Surrogate-model predictions

With ML-r²SCAN+rVV10, we obtain for tetragonal Mn2Au(103) deposited on tetragonal NbAs(103) a work of separation of 2.26 J/m^2.

Calculations on rutile RuO2(100) deposited on tetragonal InGaSb2(001) [zincblende (100)] with ML-r²SCAN+rVV10 (remark: this method failed a lab check: work of separation) yield a work of separation of 1.15 J/m^2.

Calculations on rhombohedral NaRhO2(10-14) deposited on rhombohedral RbLaS2(0001) with ML-r²SCAN+rVV10 yield a work of separation of 0.23 J/m^2.

Calculations on MoSi2-type TaNi2(110) deposited on rhombohedral Bi2Te3(0001) with ML-r²SCAN+rVV10 (remark: this method failed a lab check: work of separation) yield a work of separation of 1.58 J/m^2.

With ML-r²SCAN+rVV10, we obtain for Pm-3m TaIr3(100) on Ia-3 Pr2O3(100) (remark: this method failed a lab check: work of separation) a work of separation of 2.18 J/m^2.

With ML-r²SCAN+rVV10, we obtain for cubic ZrRh3(110) deposited on tetragonal W5Si3(110) a work of separation of 4.88 J/m^2.

Calculations on Cmcm BaPd(010) on F-43m HfPdSn(100) with ML-r²SCAN+rVV10 (remark: this method failed a lab check: work of separation) yield a work of separation of 1.59 J/m^2.

Calculations on I-42d CuGaS2(101) on Pnnm FeAs2(010) with ML-r²SCAN+rVV10 yield a work of separation of 0.7 J/m^2.

Calculations on bcc Ta(100) deposited on rock-salt GdSb(100) with ML-r²SCAN+rVV10 yield a work of separation of 2.71 J/m^2.

Calculations on hexagonal TaSi2(10-10) deposited on hexagonal BaAgSb(10-10) with ML-r²SCAN+rVV10 (remark: this method failed a lab check: work of separation) yield a work of separation of 1.54 J/m^2.

With ML-r²SCAN+rVV10, we obtain for tetragonal AgInSe2(101) deposited on cubic AlP(110) a work of separation of 0.68 J/m^2.

Calculations on Pm-3m PrB6(111) on Fd-3m Si(111) with ML-r²SCAN+rVV10 (remark: this method failed a lab check: work of separation) yield a work of separation of 1.95 J/m^2.